Properties predicted by machine learning (not first-principles results)

When Rb3Ac2YBeS7 (I222, #23) is calculated with ML-r2SCAN with spin–orbit coupling, the valence-band spin-splitting energy is 0.1 meV.